A fitted model's guesses.

ML-r²SCAN predicts that BiK2O8PW [Ibca, orthorhombic] has a mean phonon frequency of 367 cm-1. ML-r²SCAN predicts that Ga3O6Tm [Cm, monoclinic] has a mean phonon frequency of 369 cm-1. ML-r²SCAN gives BCo3FeSb [C2, monoclinic] a mean phonon frequency of 240 cm-1. ML-r2SCAN+U predicts that BaPtF6 (barium hexafluoroplatinate(IV)) [R-3, rhombohedral] has a mean phonon frequency of 277 cm-1.